Estimates, from a fitted model

# ML-estimated bandgap [electron-volts]; ML-estimated Debye temperature [K]
As3Ba3Fe | 0.34, 200
Mg6Zn6Cd3Hg8Te23 | 1.28, 170
Ga6GeSe3S7 | 2.78, 270
Cs3Sb0.15Bi1.85Cl9 (P321) | 3.03, 140
MnS1.4Se0.6 | 1.72, 320
SrSnTeO6 (P312) | 3.91, 390
Zn0.5Fe0.5Se | 1.63, 240
cobalt palladium oxide (CoPd3O4) | 0.94, 370
RbCd0.01Hg0.99SbSe3 | 1.68, 130
Li3SbO3 | 3.97, 380
praseodymium zinc selenide (Pr2ZnSe4) (I-43d) | 1.89, 240
HgBrF | 2.97, 140
Bi1.94La0.06S3 | 1.17, 200
potassium zirconium palladium telluride (KZrPdTe3) | 0.36, 150
PbFeO2Cl | 2.04, 230
Cd2Os1.7Sb0.3O7 | 0.39, 410